Calculated results with some random noise added

Calculations on the nearest-neighbour pair of a single N atom replacing O and the Ca_Al substitutional defect in α-Al2O3 with approximate HSE06 yield a reaction energy gain for Ca_Al(-1) + N_O(+1) → Ca_Al–N_O(0) of 1.63 eV.
Calculations on the nearest-neighbour configuration of Mg on the Hf sublattice and Ba on the Hf sublattice in monoclinic HfO2 with approximate HSE06 (remark: the host may rearrange around Ba_Hf–Mg_Hf(0); the host may rearrange around Ba_Hf(0)) yield a binding energy of the complex formed via Ba_Hf(0) + Mg_Hf(0) → Ba_Hf–Mg_Hf(0) of 1.67 eV.